Estimates, from a fitted model

# ML-estimated formation energy [eV/atom]; ML-estimated point of fusion [K]
CoPbF₆ = -2.13, 858
KFe(MoO4)2 = -1.98, 1223
Rb2NaNdCl6 = -2.43, 1017
Rb₃BiS₃ = -1.08, 985
Zr₀.₉₈V₀.₀₂O₂ = -3.79, 2760
BiSeCl = -0.67, 804
SmKBr₄ = -2.15, 867
Li₆ScSi₃ = -0.38, 1218
BaHfCl₆ = -2.46, 976
GeBi₆Se₁₀ = -0.31, 922
Au₂SSe₂ = 0.00, 756
K₂Ho₂SiO₆ = -3.27, 1871
Pd₂Yb = -0.84, 1665
Zn₂S₃O₈ = -1.50, 765
Si₃Ga = 0.02, 915
LuCl₄ = -2.17, 781
Br2Eu = -2.38, 1044
NaIO₂Br₂ = -0.82, 527
RbAl3CdO6 = -2.85, 1789
Dy₄NiZn = -0.32, 1089
PdLa₂MnO₆ = -2.68, 1876
Zr₂N = -1.41, 2592
V₃Sn₂S₂ = -0.64, 1387
SrCl₂H₁₂S₆ = -0.54, 439